Crystal  Space group  System  Functional  Remark  Result
AgNTeS  Cc, #9  V_N center, in the growth regime where the defect forms most readily  ML-r2SCAN+rVV10 with HSE06 band edges  further charges may be stable  defect formation energy E^f for a mid-gap Fermi level 1.42 eV
ruthenium  P6_3/mmc, #194  dilute solid solution of dysprosium  ML-DFT-r2SCAN  -  solution energy relative to the elemental solute 1.51 eV
Cr3Ga on AlN(000-1)  -  -  ML-r2SCAN with HSE06 band edges  this method failed a lab check  n-SBH 2.72 eV
interface of PbZrO3 with KNbO3 (substrate: Ba0.5Ca0.5TiO3(001))  -  -  an ML model of a dielectric-dependent hybrid+SOC  this method failed a lab check  conduction band discontinuity ΔEc (positive if higher in KNbO3) -1.13 eV
hexagonal WC(10-10)/orthorhombic YBO3(100) stack  -  -  ML-r2SCAN+rVV10 with HSE06 band edges  this method failed a lab check  n-SBH 3.94 eV
crystalline YW on amorphous ZrO2, with 4.5 interfacial O atoms per nm²  -  -  ML-DFT-r2SCAN  a learned potential made the glass  W_sep (unrelaxed) 4.16 J/m^2
C30H46  P-1, #2  -  ML-DFT-r2SCAN  -  high-frequency dielectric constant 2.65
interface of GaAs0.125Sb0.875 with GaSb (substrate: GaAs(001))  -  -  ML-HSE06+SOC  this method failed a lab check  conduction band discontinuity ΔEc (positive if higher in GaSb) 0.00 eV
GeAsSbTe glass (atomic ratio Ge:As:Sb:Te = 46:25:16:13)  -  -  an ML model of a learned potential  -  density 5.26 g/cm^3
amorphous Hf0.8Ge0.2O2/InP interface  -  -  ML-r2SCAN with hybrid band edges  a learned potential made the glass; this method failed a lab check  conduction band offset (CBO, Hf0.8Ge0.2O2 relative to InP) 2.54 eV
In2AgLa3Se8  Cmc2_1, #36  (010) face  ML-r2SCAN+D4  -  surface energy γ 0.52 J/m^2
LaSe2Br2  P-1, #2  (10-1) face, from the bulk band edges  ML-r2SCAN+rVV10  -  ionization potential 5.97 eV
Au2FeCoO4  P-1, #2  -  ML-r2SCAN+U and HSE06  -  static k value 15.0
ordered Sc0.25Al0.75N  Cm, #8  Li_Al center  ML-r2SCAN with HSE06 band edges  further charges may be stable  acceptor ionization energy (0/-1) 1.21 eV
amorphous Al58Hf42 oxynitride with 65% N  -  -  ML-r2SCAN+rVV10  a learned potential made the glass  formation energy E_f -2.14 eV atom⁻¹
amorphous Hf83Ta9Ge8 oxide  -  -  ML-r2SCAN with HSE06's shift  a learned potential made the glass; this method failed a lab check  estimated Tauc optical gap 5.15 eV